Rough figures, taken from calculations and perturbed at random.

Approximate DFT-r2SCAN E(d = 4.72 Å) − E(nearest pair) for q = 0 (lowest found) for N replacing O next to F replacing O in monoclinic hafnium dioxide (P2₁/c, monoclinic): about -0.02 eV.
Property: barrier to long-range migration in three dimensions; system: interstitial vanadium diffusion in C (carbon) (Fd3̄m, cubic, diamond-cubic, charge state +1); approximate DFT-r2SCAN value: about 3.14 eV.
Applied to interstitial O diffusion in WSe₂ (tungsten diselenide) (P6₃/mmc, hexagonal, bulk 2H, charge state 0), approximate DFT-HSE06 gives the (0 0 1) in-plane migration barrier as 1.02 eV.
The value we adopt for the approximate r²SCAN+rVV10 with HSE06 band edges Ev(PtTeS) - Ev(Mo₀.₇₅W₀.₂₅Te₂) of the 2D heterostructure Mo₀.₇₅W₀.₂₅Te₂/PtTeS (remark: unreliable, as it has next to no gap; this method failed a lab check: barrier for holes) is -0.78 eV.
